Learned estimates of DFT results for possibly hypothetical materials

[ML-DFT (r2SCAN)] LiSc3As2TeS in R3m: −Re(ε)/Im(ε) at a wavelength of 633 nm = 0.0
[ML-DFT (r2SCAN)] MnFe5Ge4 in #139: −Re(ε)/Im(ε) at a wavelength of 633 nm = 0.1
[ML-r2SCAN+rVV10] BiSnTe2 in #63: −Re(ε)/Im(ε) at a wavelength of 633 nm = 0.3
[ML-DFT (r2SCAN)] Sc6PtGa5 in #65: −Re(ε)/Im(ε) at a wavelength of 633 nm = 0.1
[ML-DFT (r2SCAN)] ScAu in Pm-3m: −Re(ε)/Im(ε) at a wavelength of 633 nm = 0.6
[ML-DFT (r2SCAN)] YSc5As6 in #166: −Re(ε)/Im(ε) at a wavelength of 633 nm = 0.0
[ML-DFT (r2SCAN)] NbFe4Al8 in I4/mmm: −Re(ε)/Im(ε) at a wavelength of 633 nm = 0.0
[ML-DFT (r2SCAN)] CaLa2Ni in P63/mmc: −Re(ε)/Im(ε) at a wavelength of 633 nm = 0.4
[ML-DFT (r2SCAN)] HfV3Au4 in #221: −Re(ε)/Im(ε) at a wavelength of 633 nm = 0.1
[ML-DFT (r2SCAN)] CaLuSc2N4 in Fmm2: −Re(ε)/Im(ε) at a wavelength of 633 nm = 0.0
[ML-DFT (r2SCAN)] Ca8NiRh2C in P2/m: −Re(ε)/Im(ε) at a wavelength of 633 nm = 0.3
[ML-DFT (r2SCAN)] ScAuSb2 in P-3m1: −Re(ε)/Im(ε) at a wavelength of 633 nm = 0.2
[ML-DFT (r2SCAN)] MgNi2Bi in P-3: −Re(ε)/Im(ε) at a wavelength of 633 nm = 0.1
[ML-r2SCAN+rVV10] Au3Al2Pd2 in #28: −Re(ε)/Im(ε) at a wavelength of 633 nm = 0.6
[ML-DFT (r2SCAN)] MgPtAg2 in #119: −Re(ε)/Im(ε) at a wavelength of 633 nm = 0.9
[ML-DFT (r2SCAN)] Al4In2CaSb in #10: −Re(ε)/Im(ε) at a wavelength of 633 nm = 0.7
[ML-DFT (r2SCAN)] Ti6Rh5Au in #71: −Re(ε)/Im(ε) at a wavelength of 633 nm = 0.1
[ML-DFT (r2SCAN)] La2Y5ZnNi3Ru5 in #1: −Re(ε)/Im(ε) at a wavelength of 633 nm = 0.1
[ML-DFT (r2SCAN)] Mg3Al8NiRhAu4 in #44: −Re(ε)/Im(ε) at a wavelength of 633 nm = 0.4
[ML-DFT (r2SCAN)] Ti6AuAl5 in #10: −Re(ε)/Im(ε) at a wavelength of 633 nm = 0.0
[ML-DFT (r2SCAN)] Y3Pt2AuAs3 in P-62m: −Re(ε)/Im(ε) at a wavelength of 633 nm = 0.0
[ML-DFT (r2SCAN)] Mg2PtGa in #194: −Re(ε)/Im(ε) at a wavelength of 633 nm = 0.1
[ML-DFT (r2SCAN)] SrRhZnGa2 in #129: −Re(ε)/Im(ε) at a wavelength of 633 nm = 0.6
[ML-DFT (r2SCAN)] TaTi2Nb6N5 in #64: −Re(ε)/Im(ε) at a wavelength of 633 nm = 0.1
[ML-DFT (r2SCAN)] Y2PtSn5 in #63: −Re(ε)/Im(ε) at a wavelength of 633 nm = 0.1
[ML-DFT (r2SCAN)] Ca4AuGa in #217: −Re(ε)/Im(ε) at a wavelength of 633 nm = 0.9
[ML-DFT (r2SCAN)] Ca2Al3AgY4 in P-4m2: −Re(ε)/Im(ε) at a wavelength of 633 nm = 0.2
[ML-DFT (r2SCAN)] Co2CuSi3Sn4 in Pm-3n: −Re(ε)/Im(ε) at a wavelength of 633 nm = 0.1
[ML-DFT (r2SCAN)] CaPd2Ga5 in #71: −Re(ε)/Im(ε) at a wavelength of 633 nm = 0.5
[ML-DFT (r2SCAN)] Ba3Rh2Cu4 in #12: −Re(ε)/Im(ε) at a wavelength of 633 nm = 0.1
[ML-DFT (r2SCAN)] LiIn8Ir7Rh6Au4 in #221: −Re(ε)/Im(ε) at a wavelength of 633 nm = 0.2
[ML-DFT (r2SCAN)] Sc3Rh20B6 in Fm-3m: −Re(ε)/Im(ε) at a wavelength of 633 nm = 0.2